Compound; Symmetry; Case; Functional; Remark; Result
a-La20Te80; -; -; ML-r2SCAN+rVV10; a learned potential made the glass; energy of formation from the elements -0.5 eV atom⁻¹
Ru; Fm-3m; isolated Co impurity; ML-r²SCAN; -; heat of solution with respect to the pure elemental solute 0.5 eV
Sr2NbZn3F14; I4/mcm; Sr vacancy; ML-DD-RSH-CAM; further charges may be stable; (+/0) CTL above the VBM 1.6 eV
Y4GeO8; Pnma; Mn on Y's site, in the growth that favours it most; ML-r2SCAN with HSE06 band edges; further charges may be stable; ΔHf (EF = E_VBM + Eg/2) 1.2 eV
Nb5Bi4Se; Immm; -; ML-r2SCAN+rVV10; -; plasma frequency 3.0 eV
CaSc9Mo5Ti5O30; P1; -; ML-r2SCAN+U; -; mh* 18 mₑ
NiAl(110) bonded to Ga2O3(0001) (corundum type); -; -; ML-r2SCAN+rVV10 with HSE06 band edges; -; barrier height ΦBn 0.9 eV
monolayer BiOI on Cu3Au(111); -; -; ML-r2SCAN+rVV10 with HSE06 band edges; this method failed a lab check; barrier height ΦBn -0.5 eV